1. W12Pt2FeTi (space group C2/m, no. 12), diffusion of interstitial tungsten, path: the easiest: ML-r2SCAN+rVV10 on a learned potential's paths activation energy for migration 0.70 eV
2. NbInCo4 (space group F-43m): ML-PBEsol resistivity ρ at 300 K 69 uOhm cm
3. C10H6O2N2F6 (space group P-1, no. 2): ML-r2SCAN+rVV10 ΔE_f -0.68 eV/atom
4. SrAl4Ga2Fe11PPd (space group Pmmm, no. 47): ML-r²SCAN ΔE_f -0.22 eV/atom
5. CaSi/4H-SiC(0001) Schottky junction: ML-r2SCAN with HSE06 band edges (remark: this method failed a lab check) n-type Schottky barrier 0.79 eV
6. AlNi3Si4 (space group P2_1/m, no. 11): ML-r²SCAN average linear thermal expansion coefficient at 300 K 9.4 ppm/°C
7. V3Co electrode on a-HfO2: ML-r²SCAN (remark: a learned potential made the glass; this method failed a lab check) metal gate effective work function 3.84 eV
8. Pd2ThSi2 (space group P3_121, no. 152): ML-r²SCAN G 60 GPa
9. Fm-3m Co2FeGa(111) on I4/mmm Ba3In2O6(001): ML-r2SCAN+rVV10 with HSE06 band edges (remark: this method failed a lab check) n-type Schottky barrier -0.33 eV
10. SiO2/HfO2 (amorphous, oxide dipole layer with Sm/Bi = 75/25): ML-r²SCAN (remark: a learned potential made the glass; this method failed a lab check; the HfO2 is largely crystalline) ΔV_th -0.601 V
11. CaGa2Se4 (space group Fddd), Sn on Ga's site: ML-r2SCAN with HSE06 band edges (remark: further charges may be stable) (0/-) acceptor level above the valence band 2.09 eV
12. melt-quenched amorphous Pb0.53Te0.26Bi0.21O1.36: ML-r²SCAN (remark: a learned potential made the glass) low-frequency dielectric constant 20.0
13. Hg3ThSe2Mo6 (space group C2/m): ML-r2SCAN+rVV10 ΔE_f -0.25 eV/atom
14. amorphous Si0.6Sr0.4O0.97N0.42 on 4H-SiC: ML-r2SCAN with hybrid band edges (remark: a learned potential made the glass; this method failed a lab check) CBO (barrier for electrons) 1.45 eV
15. Br-doped Au at 800 K: ML-r²SCAN GB segregation free energy -0.54 eV
16. (20-21)-oriented Ti4YN5 surface (space group P6_3/mmc, no. 194): ML-r²SCAN vacuum work function 3.07 eV